Machine-learning estimates for possibly hypothetical materials (not first-principles results):

compound; symmetry; system; theory; formation enthalpy [eV]
monoclinic La2TiHfO6; P2_1/c, no. 14; neutral O vacancy (V_O), at the O-rich extreme; ML-r2SCAN meta-GGA; 6.7